Neural-network predictions for materials that may not exist (not calculations)

Fm-3m TiC(100) on Fm-3m InTe(111) by ML-r2SCAN+rVV10 (remark: this method failed a lab check) -> work of separation 0.95 J/m²
cubic Mg3Zn12GeS16 (I-43m, no. 217) by ML-r2SCAN -> electronic permittivity by r2SCAN 5.34